Machine-learning estimates, not calculations

hexagonal lanthanum (0001)/tetragonal Nb3B2 (110)
functional: surrogate r2SCAN+rVV10
work of separation: 3.25 J/m²

C2/c CaGa4O7(100) on Immm K2PtS2(011)
functional: surrogate r2SCAN+rVV10
work of separation: 0.71 J/m²

orthorhombic LaRh (010)/bcc tantalum (111)
functional: surrogate r2SCAN+rVV10
work of separation: 2.7 J/m²

Ccce AuSn4(001) on I41md NbP(001)
functional: surrogate r2SCAN+rVV10
work of separation: 2.59 J/m²

fcc lead (100)/cubic scandium monosulfide (100)
functional: surrogate r2SCAN+rVV10
work of separation: 0.68 J/m²

cubic trimolybdenum silicide (110)/fcc palladium (111)
functional: surrogate r2SCAN+rVV10
work of separation: 4.72 J/m²

orthorhombic ruthenium diboride (100)/trigonal Co2AlSi2 (01-11)
functional: surrogate r2SCAN+rVV10
work of separation: 3.4 J/m²

rhombohedral SrSn2As2 (0001)/cubic dysprosium dihydride (110)
functional: surrogate r2SCAN+rVV10
work of separation: 0.78 J/m²

Fm-3m YH2(111) on P63/mcm Ti5Si3(0001)
functional: surrogate r2SCAN+rVV10
work of separation: 2 J/m²

L21 Co2FeAl (100)/orthorhombic dicalcium germanide (001)
functional: surrogate r2SCAN+rVV10
remark: this method failed a lab check: work of separation
work of separation: 2.39 J/m²

monoclinic Pd5B2 (100)/tetragonal Ti5Te4 (100)
functional: surrogate r2SCAN+rVV10
work of separation: 1.58 J/m²

trigonal discandium carbide (01-11)/bcc radium (100)
functional: surrogate r2SCAN+rVV10
work of separation: 0.82 J/m²

hexagonal Ta5N6 (0001)/cubic Sc3InN (100)
functional: surrogate r2SCAN+rVV10
work of separation: 2.19 J/m²

R-3m Cs2O(10-14) on R-3m RbTmO2(10-11)
functional: surrogate r2SCAN+rVV10
work of separation: 0.47 J/m²

c-BN (100)/cubic cesium fluoride (110)
functional: surrogate r2SCAN+rVV10
work of separation: 0.56 J/m²

orthorhombic YGe (001)/orthorhombic zirconium monosilicide (111)
functional: surrogate r2SCAN+rVV10
work of separation: 1.86 J/m²